* Th2P2Te (space group I4/mmm): ML-r2SCAN meta-GGA energy of zero-point lattice vibrations 30.2 meV/atom
* cesium silver chloride (Cs2AgCl3) (space group Pnma): ML-r2SCAN+rVV10 energy of zero-point lattice vibrations 18.1 meV/atom
* NH4Mn(NH3)O(PO4) (space group P2_1): ML-r2SCAN+U+rVV10 energy of zero-point lattice vibrations 197 meV/atom
* barium scandium yttrium sulfide (BaScYS4) (space group P2/c): ML-r2SCAN meta-GGA energy of zero-point lattice vibrations 35.3 meV/atom